Estimated by a model fitted to DFT

compound	theory	remark	interfacial work of separation [J/m^2]
MoP₂(021)/Ta(110)	ML-predicted r2SCAN+rVV10	-	4.19
WC(101̄0)/Cu₃Al(001)	ML-predicted r2SCAN+rVV10	-	3.15
Ti₂N(110)/V(100)	ML-predicted r2SCAN+rVV10	-	4.5
Pa-3 PdAs2(100) on Fm-3m Xe(110)	ML-predicted r2SCAN+rVV10	this method failed a lab check: work of separation	0.16